Properties predicted by machine learning (not first-principles results).

- La6In5Cu (Cmmm, #65): ML-r2SCAN meta-GGA interband contribution to ε2 at 1 eV 40
- LaFe4Si2 (I4/mcm, #140): ML-r2SCAN meta-GGA interband contribution to ε2 at 1 eV 31
- ZnGe4Al (Cmmm, #65): ML-r2SCAN meta-GGA interband contribution to ε2 at 1 eV 9
- Ca6AuIn5 (Immm, #71): ML-r2SCAN meta-GGA interband contribution to ε2 at 1 eV 14